Estimates, from a fitted model

tetragonal BaZnSeF (P4/nmm) / ML-estimated ionization energy / 4.76 eV
Meanwhile, the ML-estimated Debye temperature θ_D of InGe12Ru4 is 355 K.
The room-temperature ML-estimated lattice constant a of TbAl4Si2Ni (space group R-3m) is 3.451 Å.
fwiw the ML-estimated highest optical phonon frequency of K2ZnAs4C4 is 1303 cm⁻¹